Provenance: each value below was estimated by a machine-learned model emulating the named method, and none was calculated or measured. Some random noise has been added.

For a system consisting of a layer of beryllium(0001) on a substrate of Mo-terminated molybdenum diboride (0001) with H at a coverage of 0.50 ML sandwiched between them (remark: this method has passed no lab check, and failed one on pairs that react), the ML-predicted r2SCAN+rVV10 work of separation (relaxed, with the impurity staying on whichever surface gives the lower energy) is 2.3 J m⁻².
In ML-predicted r2SCAN+rVV10, the work of adhesion (energy per area to part the interface into relaxed surfaces, leaving the impurity where the energy is lower) associated with antimony(0001)/ditungsten boride (101) with 3.9e14 Zr atoms per square centimetre between film and substrate (remark: this method has passed no lab check, and failed one on pairs that react) is 2.67 J m⁻².
[ML-predicted r2SCAN+rVV10] The work of separation after relaxation for W-terminated tungsten carbide (0001) coated with lanthanum(111), with Cr at a dose of 2.3e14 cm^-2 at the boundary (remark: this method has passed no lab check, and failed one on pairs that react) is 2.86 J m⁻².
In ML-predicted r2SCAN+rVV10, the interfacial work of separation associated with the antimony(0001)/ditungsten boride (101) interface with C at 4.9 atoms per nm² (remark: this method has passed no lab check, and failed one on pairs that react) is 1.30 J m⁻².
